formula & space group & functional & electron band mass [mₑ] \\
\hline
C$_{14}$H$_{13}$CoRuO$_7$ & P$\bar{1}$, #2 & ML-r2SCAN+rVV10 & 13 \\
NaGaCr2O8 & C2/m & ML-r2SCAN meta-GGA & 3 \\